Estimates, from a fitted model

# ML-estimated band gap [electron-volts]; ML-estimated total thermal conductivity [W/(m K)]
Cu0.09Li0.91GaO2 (#33) is 3.2 6.8
C2ClO is 2.9 3.6
LiNiO1.2S0.8 is 1.2 5.2
TaK7P4 is 1.5 1.1
Hg2EuP2 is 0.71 2.4
SbRuS is 1.0 10
Al6S7 is 2.5 7.2
La5Cu6.33Se0.57S6.43O4 is 2.2 1.4